Estimates, from a fitted model

ML-estimated volume per atom V₀ [Å³]:
Dy2Pt2O7, 11.98
Ru(TeO3)2, 14.08
Ba4Sb3, 40.4
Na2Cu3Ti4O12, 10.80
Rb2Ga2As2S9, 26.5
CsNaAs2O6, 16.53
Sc4CdCl6, 23.5
V7Pb3O15, 12.80
BaCa3Te4, 34.7
Li2SiPO5, 9.97
Ta2Ru2C3, 11.25
Mn2Te2Cl2O5, 17.43
LiCd2HP2O8, 11.47
Cs2WO4 [C2/m], 23.0
TmMn2, 17.17
NdB5CO11, 10.82
Tl2Si3Te14Ga6 [P-3m1], 31.5
Na3AlSc2O6, 11.23
Sr4HfSc2Au2N5, 17.76
Er2Se5O13, 14.67
Nd2Al4SbGaO13, 11.76
HoFeTe3 [Pnma], 26.4
EuSi6N9, 11.25
H4RhC5BrCl2O2, 15.38